Within ML-HSE06 hybrid DFT, Mg2V3O8 [P63mc] is found to have a heat of formation of -2.67 eV/atom. Os(0001) in contact with Mo-ended Mo₃Si(001) was studied in ML-r2SCAN+rVV10 (remark: this method failed a lab check), where its reversible work per unit area to separate the interface into two free surfaces equals 4.64 J m-2. The (001) facet of LiGaSn₂P₄ [#82] was studied in ML-r2SCAN meta-GGA, where its surface formation energy equals 0.82 J m-2. A manganese dopant on a titanium site (Mn_Ti) in Y₂TiO₅ [#62] was studied in ML-DD-RSH-CAM (remark: further charges may be stable), where its (0/−) thermodynamic transition level above the valence band edge equals 2.90 eV. Interstitial fluorine (Fᵢ) in BaGaO(BO₃) [#56] was studied in an ML model of the study of a defect (r2SCAN, against HSE06's band edges) (remark: further charges may be stable), where its defect formation energy at mid-gap under the most favorable growth conditions equals 1.15 eV. Within ML-r2SCAN with HSE06's shift, amorphous Si83N17 oxide (remark: a learned potential made the glass; this method failed a lab check) is found to have a predicted Tauc optical gap of 6.31 eV. Within ML-r2SCAN with HSE06 band edges, Sr vacancy in SrLa4O7 [Pmn21] (in the growth that favours it most) (remark: further charges may be stable) is found to have a midgap formation energy of 0.50 eV. the interface of La₀.₅Y₀.₅LuO₃ with KTaO₃, strained to BaSn₀.₇₅Ge₀.₂₅O₃ (001) was studied in an ML model of a dielectric-dependent hybrid + SOC (remark: this method failed a lab check), where its conduction-band edge of KTaO₃ above that of La₀.₅Y₀.₅LuO₃ equals -3.08 eV. The (110) surface of BaAg7Sn2PtAu [Cm] was studied in ML-r2SCAN meta-GGA, where its E_vac − EF equals 3.53 eV. Within ML-r2SCAN meta-GGA, Sc₄IrCu₂Sn [#166] is found to have a heat of formation of -0.60 eV/atom. Within ML-r2SCAN+rVV10 with HSE06 band edges, WSe₂(0001) with a CaF₂(111) overlayer, coincidence cell 2 is found to have a valence-band edge of CaF₂ above that of WSe₂ of -4.58 eV. Within ML-r2SCAN+rVV10, TiN(001) in contact with corundum-structured In₂O₃(11−20) (remark: this method failed a lab check) is found to have a reversible work per unit area to separate the interface into two free surfaces of 2.02 J m-2. Within ML-HSE06 hybrid DFT, the (112) facet of Cs₂ReCl₅F [#107] (from the bulk band edges) is found to have an ionization potential (IP) of 6.70 eV. F-43m GaP(110) on Pn-3m SiC2N4(110) was studied in ML-r2SCAN+rVV10 with HSE06 band edges, where its valence-band edge of GaP above that of SiC₂N₄ equals 1.83 eV. MgAl₂SiSn₂O₁₀ [#2] was studied in ML-HSE06 hybrid DFT, where its ε∞ equals 3.10. Within ML-r2SCAN with HSE06 band edges, ZrSi on an AlN(0001) substrate (remark: this method failed a lab check) is found to have an n-type SBH of 2.51 eV. A gadolinium dopant on a beryllium site (Gd_Be) in Be₂TeS [#156] (in the growth that favours it most) was studied in ML-r2SCAN with HSE06 band edges (remark: further charges may be stable), where its midgap formation energy equals 1.70 eV. Within ML-HSE06 + SOC, the interface of In₀.₃₁₂₅Al₀.₆₈₇₅As with Si, strained to Si₀.₆₂₅Ge₀.₃₇₅ (001) (remark: this method failed a lab check) is found to have a valence-band edge of In₀.₃₁₂₅Al₀.₆₈₇₅As above that of Si of 0.13 eV. Within ML-r2SCAN meta-GGA, amorphous As97Y3 oxynitride with 6% N (remark: a learned potential made the glass) is found to have an E_form of -1.76 eV/atom. In on ZnSe(001) was studied in ML-r2SCAN meta-GGA, where its interface energy equals -0.02 J m-2. A neutral Si vacancy in Mg5Al10Si3Sn4 [C2/m] (Si-rich) was studied in ML-r2SCAN meta-GGA, where its formation enthalpy equals 0.83 eV. Ga₈Se₃S₉ [#167] was studied in ML-HSEsol, where its static k value equals 9.9. Within ML-r2SCAN meta-GGA, a neutral phosphorus vacancy (V_P) in ZrCo₄P₂ [#136] (P-rich) is found to have a formation enthalpy of 3.49 eV. A dilute Al solute in Ru (elemental ruthenium) [#194] was studied in ML-r2SCAN meta-GGA, where its solution energy E_sol (elemental solute reference) equals -0.64 eV. A dilute Mg solute in Nb [Im-3m] was studied in ML-r2SCAN meta-GGA, where its solution energy E_sol (elemental solute reference) equals 0.73 eV. Within ML-HSE06 hybrid DFT, BaV2WO6 [P-62m] is found to have a predicted energy band gap of 2.24 eV. the interface of Si₀.₀₆₂₅Ge₀.₉₃₇₅ with Si₀.₉₆₈₇₅Ge₀.₀₃₁₂₅, strained to GaAs (110) was studied in ML-HSE06 + SOC (remark: this method failed a lab check), where its conduction-band edge of Si₀.₉₆₈₇₅Ge₀.₀₃₁₂₅ above that of Si₀.₀₆₂₅Ge₀.₉₃₇₅ equals -0.43 eV. Mo₄TcSiB₂ [#38] was studied in ML-r2SCAN meta-GGA, where its K0 equals 292 GPa. Ta₃Sn₁₆P₈Pd₂₁ [#194] was studied in ML-r2SCAN+rVV10, where its heat of formation equals -0.44 eV/atom. The (01-15) surface of Zr8C5N3 [R-3m] was studied in an ML model of the study of adsorption in HSE06+D4 (starting from r2SCAN's structures), where its HSE06-D4 adsorption energy of OH equals -0.80 eV. Sc₃Pd₄ [#148] was studied in ML-r2SCAN meta-GGA, where its predicted energy band gap equals 0.00 eV. Within ML-HSE06 hybrid DFT, an oxygen dopant on a phosphorus site (O_P) in ZnP₂ (zinc diphosphide) [#14] (remark: further charges may be stable) is found to have a (0/−) thermodynamic transition level above the valence band edge of 0.92 eV.